Surrogate-model predictions

1. iridium oxide (110) covered by BaMoO$_{3}$(100): ML-predicted r2SCAN+rVV10 ideal work of separation 2.27 J/m2
2. I4/mcm Mo2B(001) on Pm-3m TlCl(100): ML-predicted r2SCAN+rVV10 (remark: this method failed a lab check: work of separation) ideal work of separation 0.65 J/m2
3. calcium chromate (101) covered by dicobalt silicide (100): ML-predicted r2SCAN+rVV10 (remark: this method failed a lab check: work of separation) ideal work of separation 1.78 J/m2
4. copper gallium sulfide (110) covered by indium fluoride (10$\bar{1}$4): ML-predicted r2SCAN+rVV10 ideal work of separation 1.02 J/m2